Estimated by a model fitted to DFT

estimated HSE06 predicts that a nearest-neighbor pair of a titanium atom occupying a magnesium site and a hafnium atom occupying a magnesium site in rock-salt MgO has a binding energy associated with Hf_Mg(+2) + Ti_Mg(+1) → Hf_Mg–Ti_Mg(+3) of -0.73 eV. surrogate HSE06 gives the first-neighbour pair formed by Zn substituting for Ga and the Ge-on-Ga substitution in zinc-blende GaAs [F-43m] a pair binding energy at total charge 0 of 0.29 eV. ML-HSE06 gives the 1NN complex of a vacancy left by a missing Si atom with Al substituting for Si in alpha-quartz SiO2 [P3221] a stabilization energy of the pair in Al_Si(+1) + v_Si(0) → Al_Si–v_Si(+1) of 2.44 eV. surrogate HSE06 predicts that a single S atom replacing Si as a nearest neighbour of Pd substituting for Si in diamond cubic Si has a binding energy (positive if they attract) (between neutral defects) of 1.77 eV. ML-predicted HSE06 gives Si at an O site beside a Se_O substitution in monoclinic ZrO2 a binding energy when E_F lies at the conduction band's bottom of 0.4 eV. ML-estimated HSE06 predicts that C on the N site paired with a Zr atom occupying a Si site in β-Si3N4 has a binding energy, neutral complex from neutral partners of -0.44 eV. estimated HSE06 gives the first-neighbour pair formed by Zn substituting for Zr and a single Zn atom replacing Zr in HfZrO4 [Pc] (an ordered alloy) a binding energy (positive if they attract) (Zn_Zr(-1) + Zn_Zr(0) → Zn_Zr–Zn_Zr(-1)) of 1.11 eV. ML-HSE06 predicts that Ca on the Al sublattice in the first coordination shell of Nb at a site normally held by Al in 2H-AlN has a binding energy evaluated at mid-gap of 1.25 eV. surrogate HSE06 gives Hf on Ti's site next to interstitial Cu in anatase (TiO2) a binding energy associated with Hf_Ti(0) + Cu_i(+1) → Hf_Ti–Cu_i(+1) of -0.05 eV. ML-HSE06 predicts that Ca on Al's site next to P on O's site in alpha-Al2O3 [R-3c] has a binding energy (positive if they attract) (Ca_Al(-1) + P_O(+1) → Ca_Al–P_O(0)) of 1.03 eV. ML-estimated HSE06 predicts that substitutional B on the N site as a nearest neighbour of the La_B substitutional defect in h-BN [P63/mmc] has a binding energy with the Fermi level at the valence band's top of 3.53 eV. surrogate HSE06 gives Al at a site normally held by Si immediately neighbouring substitutional Al on the Si site in 4H-SiC an energy released by the reaction Al_Si(-1) + Al_Si(-1) → Al_Si–Al_Si(-2) of -0.52 eV.